Estimates, from a fitted model

# ML-estimated thermal conductivity [W m⁻¹ K⁻¹]; ML-estimated highest optical phonon frequency [wavenumbers]
Ag₃NbS₃.₂Se₀.₈ is 0.73 417
SrBa₃C₄O₁₂ is 1.34 1527
RuSi₂ is 16.8 488
SnCuBa is 5.3 173
FeCsSbS₃ is 0.99 382
BiZnCu is 33.7 163
LaAs2IO9 is 1.67 936
Mg₃Si is 24.3 305
CuCaGeO₄ (Pnma) is 3.35 818
Ba₁.₁₇Dy₂.₈₃Bi₃ is 3.39 148
KTaO0.6S2.4 (Pm-3m) is 2.09 544
TlGe₃F₇ is 0.81 560
K3Gd3Zn2S6O26 is 1.95 1188
NaYMo₂O₈ (C2/c) is 3.02 908
BeAl₁.₉Cr₀.₁O₄ (Pnma) is 19.0 923
BiCsSeO is 0.60 549